Surrogate-model predictions

ML-predicted r2SCAN+rVV10 run on Ag2O3 (110) with an Ag2BaSnSe4 (010) overlayer finished: work of separation W_sep = 1.7 J/m2
ML-predicted r2SCAN+rVV10 run on tetragonal HfO2 (001) with a PdHg (101) overlayer (remark: this method failed a lab check: work of separation) finished: work of separation W_sep = 0.7 J/m2
ML-predicted r2SCAN+rVV10 run on TiSe (10-10) with an Al (111) overlayer finished: work of separation W_sep = 0.94 J/m2
ML-predicted r2SCAN+rVV10 run on Pbam PbZrO3(100) on Fddd Sc2Te3(001) finished: work of separation W_sep = 0.67 J/m2
ML-predicted r2SCAN+rVV10 run on Pm-3m TlBr(110) on P42/mnm Bi2MgO6(110) finished: work of separation W_sep = 0.78 J/m2
ML-predicted r2SCAN+rVV10 run on I4/mmm BaO2(001) on P42/nmc HfO2(100) finished: work of separation W_sep = 0.77 J/m2
ML-predicted r2SCAN+rVV10 run on monoclinic Ga2O3 (100) with a NdGa2 (10-11) overlayer (remark: this method failed a lab check: work of separation) finished: work of separation W_sep = 1.11 J/m2
ML-predicted r2SCAN+rVV10 run on C2/m TiO(201) on Pm-3m TmTl(100) finished: work of separation W_sep = 2.89 J/m2
ML-predicted r2SCAN+rVV10 run on Ti (10-11) with a TbAs (100) overlayer finished: work of separation W_sep = 2.59 J/m2
ML-predicted r2SCAN+rVV10 run on CoGe (001) with a Co2FeAl (100) overlayer finished: work of separation W_sep = 4.01 J/m2
ML-predicted r2SCAN+rVV10 run on Fd-3m LaRu2(100) on F-43m AlAs(110) (remark: this method failed a lab check: work of separation) finished: work of separation W_sep = 2.02 J/m2
ML-predicted r2SCAN+rVV10 run on Er (0001) with a Pr (0001) overlayer finished: work of separation W_sep = 2.15 J/m2
ML-predicted r2SCAN+rVV10 run on InP (100) with a VN (100) overlayer (remark: this method failed a lab check: work of separation) finished: work of separation W_sep = 1.12 J/m2
ML-predicted r2SCAN+rVV10 run on Mo2B (001) with a HfIr3 (100) overlayer finished: work of separation W_sep = 6.91 J/m2
ML-predicted r2SCAN+rVV10 run on Nb4O5 (201) with a fcc Co (111) overlayer finished: work of separation W_sep = 2.76 J/m2
ML-predicted r2SCAN+rVV10 run on monoclinic HfZrO4 (10-2) [ferroelectric hafnia (210)] with a Nb5Ge3 (101) overlayer (remark: this method failed a lab check: work of separation) finished: work of separation W_sep = 2.18 J/m2
ML-predicted r2SCAN+rVV10 run on Pb (111) coating on ZrO2 (210) (polar orthorhombic hafnia type) (remark: this method failed a lab check: a work of adhesion's change between two substrates) finished: work of separation W_sep = 0.6 J/m2
ML-predicted r2SCAN+rVV10 run on Rh(001) on YB-ended YB2(11−21) (aluminium diboride structure) (remark: this method has passed no lab check, and failed one on pairs that react) finished: work of separation W_sep = 4.86 J/m2
ML-predicted r2SCAN+rVV10 run on P4/mmm TiAl(101) on F-43m AlP(110) (remark: this method failed a lab check: work of separation) finished: work of separation W_sep = 1.98 J/m2
ML-predicted r2SCAN+rVV10 run on PbO (100) with a Zr (10-10) overlayer (remark: this method failed a lab check: work of separation) finished: work of separation W_sep = 1.53 J/m2
ML-predicted r2SCAN+rVV10 run on V3B2 (100) with a Ti5Te4 (110) overlayer finished: work of separation W_sep = 2.24 J/m2
ML-predicted r2SCAN+rVV10 run on FeAs2 (010) with a HfB2 (0001) overlayer (remark: this method failed a lab check: work of separation) finished: work of separation W_sep = 3.29 J/m2
ML-predicted r2SCAN+rVV10 run on PtIn2 (110) with a WC (10-11) overlayer finished: work of separation W_sep = 2.67 J/m2
ML-predicted r2SCAN+rVV10 run on AlF3 (01-12) with a Li (110) overlayer (remark: this method failed a lab check: work of separation) finished: work of separation W_sep = 1.05 J/m2
ML-predicted r2SCAN+rVV10 run on Pt (001) coating on ζ-Fe2N-type Mo2C (111) (remark: this method has passed no lab check, and failed one on pairs that react) finished: work of separation W_sep = 4.51 J/m2
ML-predicted r2SCAN+rVV10 run on InPS4 (100) with a BaGeO3 (001) overlayer finished: work of separation W_sep = 0.3 J/m2
ML-predicted r2SCAN+rVV10 run on NaCl (100) with a TiO2 (101) [I4_1/amd] overlayer finished: work of separation W_sep = 0.37 J/m2
ML-predicted r2SCAN+rVV10 run on F-43m LiZnN(110) on Pm-3m BaZrO3(110) finished: work of separation W_sep = 1.47 J/m2
ML-predicted r2SCAN+rVV10 run on Al (111) with a LiPd (10-10) overlayer finished: work of separation W_sep = 3.44 J/m2
ML-predicted r2SCAN+rVV10 run on P63/mmc TiSe(10-10) on Pnma TiB(101) finished: work of separation W_sep = 2.41 J/m2
ML-predicted r2SCAN+rVV10 run on GaSb (111)A with a TaS2 (0001) overlayer (remark: this method failed a lab check: work of separation) finished: work of separation W_sep = 0.61 J/m2
ML-predicted r2SCAN+rVV10 run on PtS (110) with a ScAlN2 (100) [wurtzite (11-20)] overlayer finished: work of separation W_sep = 1.9 J/m2